Estimated by a model fitted to DFT

monoclinic hafnium(IV) oxide (space group P21/c), Lu-Hf pair (Lu_Hf–Hf_i) by ML-predicted HSE (remark: shallow levels aren't counted) -> transition level above valence band (0/-1) 5.04 eV
wurtzite aluminium nitride (space group P63mc), Li-Sn pair (LiAl–SnAl) by surrogate HSE (remark: shallow levels aren't counted) -> transition level above valence band (+1/0) 0.67 eV
4H-carborundum, Ga-Li pair (Ga_C–Li_i) by estimated HSE (remark: shallow levels aren't counted) -> transition level above valence band (+2/+1) 0.21 eV
α-aluminum(III) oxide, Sc-Zr pair (ScAl–ZrAl) by ML-estimated HSE (remark: shallow levels aren't counted) -> transition level above valence band (0/-1) 6.78 eV